Within ML-r2SCAN with HSE06 band edges, Al substituting for Ge in ordered Ge₀.₂₅Si₀.₇₅ [#115] (in the growth that favours it most) (remark: further charges may be stable) is found to have a formation energy for EF in the middle of the band gap of 0.65 eV.

A Sr-on-Zn antisite defect in SrZn₂As₂ (strontium zinc arsenide) [#62] (in the growth that favours it most) was studied in ML-r2SCAN with HSE06 band edges (remark: further charges may be stable), where its formation energy for EF in the middle of the band gap equals 2.12 eV.

Mn substituting for Cu in CaCu₂S₂ (calcium copper sulfide) [#164] (in the growth that favours it most) was studied in ML-r2SCAN with HSE06 band edges (remark: further charges may be stable), where its formation energy for EF in the middle of the band gap equals 1.05 eV.

Within an ML model of the study of a defect (r2SCAN, against HSE06's band edges, with one trapped carrier's self-interaction removed), Ti substituting for Al in BiAlO₃ (bismuth aluminum oxide) [#161] (remark: further charges may be stable) is found to have an E_form (mid-gap Fermi level, growth conditions favoring the defect) of 0.03 eV.

Within ML-r2SCAN with HSE06 band edges, Dy substituting for Na in monoclinic sodium carbonate (in the growth that favours it most) (remark: further charges may be stable) is found to have a formation energy for EF in the middle of the band gap of 1.72 eV.

A missing As atom in ordered SrCaBeSb₀.₈As₁.₂ [#36] (in the growth that favours it most) was studied in ML-r2SCAN with HSE06 band edges (remark: further charges may be stable), where its formation energy for EF in the middle of the band gap equals 1.31 eV.

S substituting for O in Al₂As₂Ga₂O₉ [#55] (in the growth that favours it most) was studied in ML-r2SCAN with HSE06 band edges (remark: further charges may be stable), where its formation energy for EF in the middle of the band gap equals 1.98 eV.

Within an ML model of the study of a defect (r2SCAN, against HSE06's band edges, with one trapped carrier's self-interaction removed), F substituting for O in Zr₅Ti₇O₂₄ (zirconium titanium oxide) [#7] (remark: further charges may be stable) is found to have an E_form (mid-gap Fermi level, growth conditions favoring the defect) of -1.27 eV.

Interstitial H in As2Te3 [P21/c] was studied in an ML model of the study of a defect (r2SCAN+rVV10, against HSE06's band edges) (remark: further charges may be stable), where its E_form (mid-gap Fermi level, growth conditions favoring the defect) equals 1.45 eV.

Within ML-r2SCAN with HSE06 band edges, a Sb self-interstitial in Li₆O₇Sb₂ [#1] (in the growth that favours it most) (remark: further charges may be stable) is found to have a formation energy for EF in the middle of the band gap of 3.69 eV.

O vacancy in ZnAs2O4 [P21/c] (in the growth that favours it most) was studied in ML-r2SCAN with HSE06 band edges (remark: further charges may be stable), where its formation energy for EF in the middle of the band gap equals 1.78 eV.

Within ML-r2SCAN with HSE06 band edges, Al substituting for Zn in F₂O₃WZn [#63] (in the growth that favours it most) (remark: further charges may be stable) is found to have a formation energy for EF in the middle of the band gap of -0.87 eV.

Interstitial Cu in Gd2W3O12 [R-3c] was studied in an ML model of the study of a defect (r2SCAN, against HSE06's band edges) (remark: further charges may be stable), where its E_form (mid-gap Fermi level, growth conditions favoring the defect) equals 0.99 eV.

Within ML-r2SCAN with HSE06 band edges, Si substituting for P in BBa₃O₃P [#194] (in the growth that favours it most) (remark: further charges may be stable) is found to have a formation energy for EF in the middle of the band gap of 1.84 eV.

Within an ML model of the study of a defect (r2SCAN+rVV10, against HSE06's band edges), N substituting for S in AgGaSTe [#9] (remark: further charges may be stable) is found to have an E_form (mid-gap Fermi level, growth conditions favoring the defect) of 2.11 eV.

Interstitial H in ordered ZnTe₀.₇₅Se₀.₂₅ [#215] was studied in an ML model of the study of a defect (r2SCAN+rVV10, against HSE06's band edges) (remark: further charges may be stable), where its E_form (mid-gap Fermi level, growth conditions favoring the defect) equals 2.13 eV.

A missing O atom in GeO₇Sb₂ [#84] (in the growth that favours it most) was studied in ML-r2SCAN with HSE06 band edges (remark: further charges may be stable), where its formation energy for EF in the middle of the band gap equals -0.16 eV.

Mg substituting for Ga in CaGa₃N₃ (calcium gallium nitride) [#160] was studied in an ML model of the study of a defect (r2SCAN, against HSE06's band edges, with one trapped carrier's self-interaction removed) (remark: further charges may be stable), where its E_form (mid-gap Fermi level, growth conditions favoring the defect) equals 0.27 eV.

Interstitial Li in Cu₂SiTe₃ [#9] was studied in an ML model of the study of a defect (r2SCAN+rVV10, against HSE06's band edges) (remark: further charges may be stable), where its E_form (mid-gap Fermi level, growth conditions favoring the defect) equals 1.11 eV.

A Mn-on-Cu antisite defect in CuMn₂InS₄ (copper manganese indium sulfide) [#121] (in the growth that favours it most) was studied in ML-r2SCAN with HSE06 band edges (remark: further charges may be stable), where its formation energy for EF in the middle of the band gap equals 0.13 eV.

Mo vacancy in Mo2B2O9 [P21/c] (in the growth that favours it most) was studied in ML-r2SCAN with HSE06 band edges (remark: further charges may be stable), where its formation energy for EF in the middle of the band gap equals 7.17 eV.

Within an ML model of the study of a defect (r2SCAN+rVV10, against HSE06's band edges), interstitial Na in Ca₄Bi₂O (calcium bismuth oxide) [#139] (remark: further charges may be stable) is found to have an E_form (mid-gap Fermi level, growth conditions favoring the defect) of 0.64 eV.

Within ML-r2SCAN with HSE06 band edges, Pt on Zn's site in ZnPtF6 [R-3] (in the growth that favours it most) (remark: further charges may be stable) is found to have a formation energy for EF in the middle of the band gap of 0.48 eV.

O vacancy in GaVO3 [R-3] (in the growth that favours it most) was studied in ML-r2SCAN with HSE06 band edges (remark: further charges may be stable), where its formation energy for EF in the middle of the band gap equals 1.83 eV.